A fitted model's guesses for possibly hypothetical materials (not calculations):

crystal & space group & method & highest infrared intensity among the vibrational modes [km/mol] \\
\hline
orthorhombic Cs$_2$SiBi$_2$ & Cmcm, orthorhombic & ML-r²SCAN+rVV10 and r²SCAN & 201 \\
trigonal InZnAgF$_6$ & P$\bar{3}$1c, trigonal & ML-r²SCAN+rVV10 and HSE06 & 566 \\
trirutile TiLi$_2$F$_6$ & - & ML-r2SCAN meta-GGA & 1200 \\
trigonal Mg$_3$P$_2$ & P$\bar{3}$m1, trigonal & ML-r²SCAN+rVV10 and r²SCAN & 1504 \\
rhombohedral NdCr$_3$B$_4$O$_{12}$ & - & ML-r²SCAN+U and HSE06 & 7254 \\
orthorhombic Ba$_2$Si$_5$N$_8$ & Pmn2$_1$, orthorhombic & ML-r2SCAN meta-GGA & 3213 \\
tetragonal CaCsSb$_2$BrF$_8$ & P4/nmm, tetragonal & ML-r2SCAN meta-GGA & 1199 \\
LiC3O3N3H3Br & R3m & ML-r²SCAN+rVV10 and r²SCAN & 7087 \\
monoclinic Mg$_3$BO$_7$P & Cm, monoclinic & ML-r2SCAN meta-GGA & 1149 \\
Ca5V2O10 & P21/c & ML-r²SCAN and HSE06 & 1662 \\
Sr3ZnIrO6 & C2/c & ML-PBEsol+U & 1094 \\
triclinic Cd$_2$CaBa$_2$K$_4$H$_{14}$ & P$\bar{1}$, triclinic & ML-r2SCAN meta-GGA & 4666 \\
tetragonal ThMg$_2$O$_4$ & P4/nmm, tetragonal & ML-r²SCAN+U and HSE06 & 1564 \\
triclinic C$_{10}$H$_8$PtN$_6$O$_4$Se$_2$ & P$\bar{1}$, triclinic & ML-r²SCAN+rVV10 and HSE06 & 2355 \\
Na2CoGeS4 & Pc & ML-r²SCAN and HSE06 & 306 \\
Na3BeBSi2O8 & P21212 & ML-r2SCAN meta-GGA & 1377 \\
Ta12CrO33 & C2 & ML-r2SCAN meta-GGA & 9963 \\
Cs2MgAuAs & P4/nmm & ML-r2SCAN meta-GGA & 429 \\
rhombohedral Bi$_2$OTe$_2$ & R$\bar{3}$m, rhombohedral & ML-r²SCAN+rVV10 and r²SCAN & 3274 \\
monoclinic WAlO$_4$F & C2/m, monoclinic & ML-r2SCAN meta-GGA & 1168 \\
monoclinic C$_{18}$H$_{14}$O & P2$_1$, monoclinic & ML-r2SCAN meta-GGA & 682 \\
monoclinic Pr$_2$Ra$_2$Cs$_4$O$_7$ & Cm, monoclinic & ML-r²SCAN+U and HSE06 & 2022 \\
Ba13ScSn3Se3S15 & P1 & ML-r²SCAN+rVV10 and PBEsol+U & 1099 \\
trigonal Cs$_3$ICl$_2$ & P$\bar{3}$m1, trigonal & ML-r²SCAN+rVV10 and r²SCAN & 219 \\